ML-r2SCAN predicts that CuZnTeO in R-3m, #166 has a Fermi-level spin polarization magnitude of 6 %.
ML-r2SCAN+rVV10 predicts that Zn (0001) on top of MnP-structured PtSi (011) (remark: this method failed a lab check) has an equilibrium contact angle of 1 degrees.
ML-r2SCAN predicts that BaNiAgSn2 in Cccm, #66 has a cohesive energy with SOC of 3.5 eV atom⁻¹.
ML-HSE06 gives MgMoO4 in I41/amd a refractive index anisotropy (Δn) of 0.05.